Surrogate-model predictions for materials that may not exist

ML-r2SCAN meta-GGA predicts that Hg in Ru at 800 K has a free energy of segregation to grain boundaries of -0.88 eV. ML-r2SCAN meta-GGA predicts that C in Co at 600 K has a free energy of segregation to grain boundaries of -0.67 eV. ML-r2SCAN meta-GGA gives aluminum containing dissolved ruthenium at 450 kelvin a free energy of segregation to grain boundaries of -0.48 eV. ML-r2SCAN meta-GGA predicts that Ba in Ag at 400 K has a free energy of segregation to grain boundaries of -1.46 eV.